ML-r2SCAN+rVV10 with HSE06 band edges gives the HfSe2 monolayer/Ta2Se interface (remark: this method failed a lab check) an electron barrier of 0.18 eV. ML-r2SCAN+rVV10 with HSE06 band edges predicts that the MoSe2 monolayer/Cu(100) interface (remark: this method failed a lab check) has an electron barrier of 0.67 eV.